# Approximate values from a learned model for materials that may not exist

ML-r2SCAN gives BaCaPt5Ge2 (P4/mmm) an ω_p of 3.8 eV. ML-r2SCAN predicts that Mg2Au2Al (C2/m) has an ω_p of 6.3 eV. ML-r2SCAN predicts that Sc2CoLi8 (P4/mmm) has an ω_p of 3.1 eV. ML-r2SCAN predicts that CaTm6Mn16Ga2Pt2 (I4mm) has an ω_p of 1.4 eV. ML-r2SCAN predicts that Nb2CrGa2 (C2/m) has an ω_p of 2.0 eV. ML-r2SCAN gives La2AuZn5 (Cmcm) an ω_p of 3.0 eV. ML-r2SCAN predicts that Mg4Pd5Cu (P4/mmm) has an ω_p of 5.9 eV. ML-r²SCAN+rVV10 gives GdMg2Ir (Cmcm) an ω_p of 3.4 eV. ML-r2SCAN gives ZrV2SnMoRh2 (P4mm) an ω_p of 2.9 eV. ML-r2SCAN predicts that Hf2CrOs3 (R-3m) has an ω_p of 3.3 eV. ML-r²SCAN+rVV10 predicts that Cr2TiS6 (C2/m) has an ω_p of 2.0 eV. ML-r2SCAN predicts that Y5ScFe3Sn2Pd15 (R3m) has an ω_p of 2.3 eV.